formula  space group  theory  remark  result
Cs4P2Se6·4H2O  Pnnm  ML-r²SCANh  -  electronic part of the relative permittivity (εel) 3.36
NaClO4  P6_3mc  ML-HSE06  -  estimated electronic band gap 7.72 eV
PtSc24Sb7O48 (2-10) surface  P1  ML-r²SCAN+rVV10  -  surface energy σ 1.00 J m⁻²
amorphous Ge15Sn10Se45S30  -  ML-r2SCAN  a learned potential made the glass  DC dielectric constant 8.4